# Neural-network predictions for real and hypothetical materials (not calculations)

According to ML-r²SCAN, a CuSe$_{2}$/BAs(001) Schottky contact has a specific interfacial energy of 0.21 J m-2.

At the ML-HSE level, C$_{12}$H$_{14}$S$_{16}$Zn$_{3}$(101) (P$\bar{1}$) (from the bulk band edges) shows an IP of 6.20 eV.